## LaY(VO4)2 (I-4)
ML-r2SCAN results
effective mass of a hole (m*h): 3.5 m_0

## LiUErO3(PO4)2 (#11)
ML-r2SCAN+U results
effective mass of a hole (m*h): 7.0 m_0

## Cs2K2OBr2 (#139)
ML-r2SCAN+rVV10 results
effective mass of a hole (m*h): 1.75 m_0

## LaAcH6 (R-3m)
ML-r2SCAN results
effective mass of a hole (m*h): 0.35 m_0

## Cs2KGaAs2 (#72)
ML-r2SCAN+rVV10 results
effective mass of a hole (m*h): 1.32 m_0

## CsRbMnCl4 (#11)
ML-r2SCAN+U+rVV10 results
effective mass of a hole (m*h): 3.6 m_0

## Ba2MnCoSe5 (#1)
ML-r2SCAN+rVV10 results
effective mass of a hole (m*h): 2.17 m_0

## Rb5P8 (#12)
ML-r2SCAN+rVV10 results
effective mass of a hole (m*h): 2.00 m_0